Surrogate-model predictions

ML-estimated r²SCAN+rVV10 predicts that the tetragonal RbAlF4 (001)/cubic Li2Se (111) interface has an interface separation energy of 0.18 J/m2. ML-estimated r²SCAN+rVV10 predicts that the rhombohedral B13C2 (0001)/hexagonal Hf3Al3C5 (0001) interface has an interface separation energy of 3.19 J/m2. ML-estimated r²SCAN+rVV10 gives P42/nmc HfO2(100) on P2/c ScNbO4(010) an interface separation energy of 1.65 J/m2. ML-estimated r²SCAN+rVV10 predicts that the cubic CaS (100)/hexagonal MoS2 (0001) interface has an interface separation energy of 0.35 J/m2. ML-estimated r²SCAN+rVV10 gives the tetragonal YSi2 (001)/hexagonal WS2 (0001) interface (remark: this method failed a lab check: work of separation) an interface separation energy of 0.34 J/m2. ML-estimated r²SCAN+rVV10 gives the tetragonal CoSn2 (100)/monoclinic ZrSe3 (001) interface (remark: this method failed a lab check: work of separation) an interface separation energy of 0.5 J/m2. ML-estimated r²SCAN+rVV10 predicts that the tetragonal InBi (001)/cubic ScS (100) interface has an interface separation energy of 0.52 J/m2. ML-estimated r²SCAN+rVV10 gives the hexagonal Co (10-10)/trigonal SrMg2Sb2 (0001) interface (remark: this method failed a lab check: work of separation) an interface separation energy of 1.95 J/m2. ML-estimated r²SCAN+rVV10 predicts that P-4m2 Si3Ge(210) [diamond structure (310)] on P42/mnm MgH2(101) has an interface separation energy of 1.38 J/m2. ML-estimated r²SCAN+rVV10 predicts that the 3C-Ag (111)/body-centered cubic Nb (100) interface has an interface separation energy of 2.65 J/m2. ML-estimated r²SCAN+rVV10 gives Ibam Ti6Ge5(010) on Fm-3m RbF(100) (remark: this method failed a lab check: work of separation) an interface separation energy of 0.76 J/m2. ML-estimated r²SCAN+rVV10 predicts that the monoclinic CuAl (11-2)/cubic FeNi3 (110) interface has an interface separation energy of 4.1 J/m2. ML-estimated r²SCAN+rVV10 gives the D019 Ti3Al (10-10)/orthorhombic Ag3Sn (021) interface an interface separation energy of 3.04 J/m2. ML-estimated r²SCAN+rVV10 predicts that P-6m2 GaSe(0001) on Pmn21 Ag3PS4(010) has an interface separation energy of 0.27 J/m2. ML-estimated r²SCAN+rVV10 gives the rhombohedral Ti5Al2C3 (0001)/tetragonal Hf2Ge (211) interface an interface separation energy of 3.85 J/m2. ML-estimated r²SCAN+rVV10 gives Pm-3m PdCu3(111) on P-31m PbSb2O6(11-20) (remark: this method failed a lab check: work of separation) an interface separation energy of 1.58 J/m2. ML-estimated r²SCAN+rVV10 predicts that the tetragonal BaNb4O6 (001)/rhombohedral NiCl2 (0001) interface (remark: this method failed a lab check: work of separation) has an interface separation energy of 0.65 J/m2. ML-estimated r²SCAN+rVV10 predicts that the cubic Cu3Au (111)/cubic MgPd (111) interface has an interface separation energy of 2.68 J/m2. ML-estimated r²SCAN+rVV10 gives the cubic ScPt (110)/Nowotny–Juza LiZnN (110) interface (remark: this method failed a lab check: work of separation) an interface separation energy of 3.35 J/m2. ML-estimated r²SCAN+rVV10 gives the tetragonal Ta2Se (001)/hexagonal Ru (0001) interface an interface separation energy of 1.56 J/m2. ML-estimated r²SCAN+rVV10 gives the β-Co (110)/cubic MgPd (110) interface an interface separation energy of 2.94 J/m2. ML-estimated r²SCAN+rVV10 gives the bct In (001)/tetragonal Zr2Ni (211) interface an interface separation energy of 2.91 J/m2. ML-estimated r²SCAN+rVV10 predicts that the body-centered cubic V (100)/cubic ScB12 (110) interface has an interface separation energy of 6.35 J/m2. ML-estimated r²SCAN+rVV10 predicts that the full-Heusler Co2FeAl (111)/orthorhombic AlGaN2 (010) [wurtzite (10-10)] interface (remark: this method failed a lab check: work of separation) has an interface separation energy of 2.3 J/m2. ML-estimated r²SCAN+rVV10 gives the cubic BaMoO3 (100)/tetragonal Ni3P (110) interface an interface separation energy of 1.85 J/m2. ML-estimated r²SCAN+rVV10 gives P63/mmc Hf3Al3C5(0001) on Fm-3m Ca(110) an interface separation energy of 1.71 J/m2. ML-estimated r²SCAN+rVV10 gives Pd(111) on NbB(010) (CrB structure) (remark: this method has passed no lab check, and failed one on pairs that react) a work of interfacial separation per unit area of 4.94 J/m2. ML-estimated r²SCAN+rVV10 gives the hexagonal MgB2 (10-10)/trigonal MgI2 (0001) interface (remark: this method failed a lab check: work of separation) an interface separation energy of 0.36 J/m2. ML-estimated r²SCAN+rVV10 gives the cubic Fe (110)/cubic Rb2Se (110) interface (remark: this method failed a lab check: work of separation) an interface separation energy of 0.91 J/m2. ML-estimated r²SCAN+rVV10 predicts that Pm-3m SrHg(111) on Pm-3m Ni3Ge(111) has an interface separation energy of 2.01 J/m2. ML-estimated r²SCAN+rVV10 gives the orthorhombic CoAsS (010)/antifluorite Na2O (110) interface an interface separation energy of 0.74 J/m2. ML-estimated r²SCAN+rVV10 predicts that the orthorhombic Cu3Ge (100)/tetragonal Li2CN2 (101) interface (remark: this method failed a lab check: work of separation) has an interface separation energy of 0.45 J/m2.